Values estimated by a neural network for real and hypothetical materials:

According to ML-r²SCAN with HSE06's shift, amorphous 36.7ZnO–34.7GeO₂–26.5WO₃–2Ga₂O₃ (mol%) (remark: a learned potential made the glass; this method failed a lab check) has an estimated Tauc gap of 4.3 eV.
According to ML-r²SCAN with HSE06's shift, amorphous 60.9HfO₂–30.4SiO₂–8.7Al₂O₃ (mol%) (remark: a learned potential made the glass; this method failed a lab check) has an estimated Tauc gap of 5.8 eV.
According to ML-r²SCAN with HSE06's shift, amorphous In₁₅As₁₉Se₆₆ (remark: a learned potential made the glass; this method failed a lab check) has an estimated Tauc gap of 1.5 eV.
At the ML-r²SCAN with HSE06's shift level, amorphous Ge₂₇As₂₀Se₅₃ (remark: a learned potential made the glass; this method failed a lab check) shows an estimated Tauc gap of 1.4 eV.